## AtBeCs4I7 (space group Pm, No. 6)
ML-r2SCAN+rVV10 results
conduction-band density-of-states effective mass: 3.0 m0

## Rb2TeI6 (space group Fm-3m)
ML-r2SCAN+rVV10 results
conduction-band density-of-states effective mass: 0.68 m0

## Se4Si2Zn (space group Cm, No. 8)
ML-r2SCAN results
conduction-band density-of-states effective mass: 0.94 m0

## Ba5Se4S (space group Immm)
ML-r2SCAN+rVV10 results
conduction-band density-of-states effective mass: 1.02 m0

## CaZnIrO5 (space group C2/c)
ML-r2SCAN results
conduction-band density-of-states effective mass: 2.45 m0

## NiO8Sc4 (space group Cmmm, No. 65)
ML-r2SCAN+U results
conduction-band density-of-states effective mass: 4.0 m0

## Cu2Bi5H15C17S2N12 (space group C2/c, No. 15)
ML-r2SCAN+rVV10 results
conduction-band density-of-states effective mass: 3.0 m0

## CsCuHfSSe2 (space group Cmcm, No. 63)
ML-r2SCAN results
conduction-band density-of-states effective mass: 1.33 m0

## As3NbO12Zr (space group R3c, No. 161)
ML-r2SCAN results
conduction-band density-of-states effective mass: 5.3 m0

## C6H8Br2Cl4N4Mn (space group C2/c, No. 15)
ML-r2SCAN+rVV10 results
conduction-band density-of-states effective mass: 10.4 m0

## Ca2O2S3Sb2 (space group Pca21, No. 29)
ML-r2SCAN results
conduction-band density-of-states effective mass: 0.98 m0

## Ba2HfSe5Zn (space group Cmc21, No. 36)
ML-r2SCAN+rVV10 results
conduction-band density-of-states effective mass: 0.66 m0

## BaMo2O8Sr (space group P-62m, No. 189)
ML-r2SCAN results
conduction-band density-of-states effective mass: 4.7 m0

## Cl4InK2Rb (space group Cc, No. 9)
ML-r2SCAN+rVV10 results
conduction-band density-of-states effective mass: 1.71 m0

## Ag4F9Hg2Na2O3 (space group P21/c, No. 14)
ML-r2SCAN results
conduction-band density-of-states effective mass: 7.7 m0

## C2Li8N4Se6Zn (space group P-1, No. 2)
ML-r2SCAN+rVV10 results
conduction-band density-of-states effective mass: 1.75 m0

## I3N2PSr6 (space group C2/m, No. 12)
ML-r2SCAN+rVV10 results
conduction-band density-of-states effective mass: 1.03 m0

## YCs3Se3 (space group R-3)
ML-r2SCAN results
conduction-band density-of-states effective mass: 0.78 m0

## HfO6Si2 (space group C2/c, No. 15)
ML-r2SCAN results
conduction-band density-of-states effective mass: 9.0 m0

## Li3Bi2SbO6 (space group C2/m)
ML-r2SCAN results
conduction-band density-of-states effective mass: 0.97 m0

## Bi2O6PtZn (space group P21/c, No. 14)
ML-r2SCAN results
conduction-band density-of-states effective mass: 1.28 m0

## SnH5C2VO3 (space group Cc)
ML-r2SCAN+rVV10 results
conduction-band density-of-states effective mass: 9.0 m0

## HfN9Te3 (space group Cc, No. 9)
ML-r2SCAN results
conduction-band density-of-states effective mass: 3.7 m0

## Ag2MgAs2S6 (space group P-1)
ML-r2SCAN results
conduction-band density-of-states effective mass: 1.01 m0